Estimates, from a fitted model

For each compound: ML-estimated melting point [K]; ML-estimated Young's modulus [GPa]; ML-estimated Debye temperature [K]; ML-estimated volume per atom [Å³]
Er1 V2 1522 67 206 18.75
Pb0.94Cd0.06F2 1003 56 209 16.98
Cd2 Si1 854 83 273 21.9
Rb0.65Cs0.35Cl 904 20.2 161 36.5
As1 Br3 O13 Tb3 V3 1477 83 331 16.01
Be0.99Cu0.01I2 802 20.9 146 34.0
Ga2Sn 399 59 221 22.3
Ni2 Pt1 1733 219 347 12.45
Br1 O1 Tb1 1652 70 239 20.0
Cd1 Eu3 I8 872 21.8 118 40.6
Rb2PdBr4 (rubidium tetrabromopalladate) 738 16.0 131 37.0
Ba2 Er2 Fe1 Ga8 Sn6 1048 81 236 23.4
cubic Ir1 Mo7 (Pm-3) 2332 335 420 15.39
Ni2 O4 Sn1 2086 190 494 10.77
Y2Te3 (yttrium(III) telluride) 1798 55 207 33.5
Co4B3 1580 312 618 8.44
Bi1 Cs1 S6 V2 1195 35.1 191 24.7
In2 Pd3 Se2 1068 77 200 19.28
Ga1 Ni2 1286 165 364 11.62
Cd1 I3 K1 640 19.3 122 38.1
Sr0.16Cd0.84F2 1265 79 316 13.45
Cs0.97K1.03 330 2.18 54.6 95.5
Au3 La1 1514 69 161 21.5
Hf1 I6 Rb2 990 15.9 108 42.3
orthorhombic Ge2 La1 Pt1 (Cmcm) 1679 121 282 20.7
Sr4P7Fe8 1654 138 393 16.97
FeCu2SnO4 1346 99 354 12.65
P1 S6 Tl9 698 19.8 108 27.7
Br1 Lu1 1431 48.7 171 27.5
Bi3 Fe1 O6 1210 85 260 15.15
orthorhombic Cl1 Te1 (Aea2) 412 17.8 139 31.5
monoclinic O5 Si2 Sr1 (C2/c) 1572 163 574 11.43